Estimated by a model fitted to DFT

{"formula": "polar orthorhombic HfO2", "case": "single W atom replacing Hf and Cr at an interstitial site on neighbouring sites", "xc": "ML-predicted HSE06", "remark": "shallow levels aren't counted", "ε(-1/-2) measured down from the conduction band edge [eV]": 1.2}
{"formula": "4H-SiC", "case": "Hf occupying one Si site and Si on the C sublattice side by side", "xc": "estimated HSE06", "remark": "shallow levels aren't counted", "transition level below conduction band (+1/0) [eV]": 2.39}